Estimated by a model fitted to DFT

| Crystal | Theory | Remark | Work of separation (WoS) [J/m²] |
|---|---|---|---|
| film of cubic NiMnSb (100) on tetragonal LaOCl (001) | surrogate r2SCAN+rVV10 | this method failed a lab check: work of separation | 0.8 |
| film of cubic Laves phase PrMg2 (100) on NaCl-type GdSb (100) | surrogate r2SCAN+rVV10 | - | 2 |
| film of tetragonal NbPd3 (112) on rhombohedral LaAlO3 (0001) | surrogate r2SCAN+rVV10 | this method failed a lab check: work of separation | 1.6 |
| film of Mn5Si3-type Ti5Si3 (0001) on trigonal ZrSe2 (0001) | surrogate r2SCAN+rVV10 | this method failed a lab check: work of separation | 1.8 |